Predictions of a model fitted to DFT for possibly hypothetical materials.

Compound & Symmetry & Functional & Result \\
\hline
tetragonal MgCu$_2$HgTe$_4$ (magnesium copper mercury telluride) & #121 & ML-r2SCAN+rVV10 & net magnetic moment μ 0.000 Bohr magnetons per atom \\
orthorhombic SrLa$_4$As$_5$ (strontium lanthanum arsenide) & #71 & ML-r2SCAN+rVV10 & density of states at the Fermi level with spin-orbit coupling 0.633 per eV per atom \\
orthorhombic Ni$_3$SiO$_5$ & #62 & ML-r²SCAN & mean-field transition temperature T$_{MF}$ 260 K \\
monoclinic In$_2$NbO$_5$ (indium niobium oxide) & #14 & ML-r²SCAN & maximum phonon frequency 815 cm-1 \\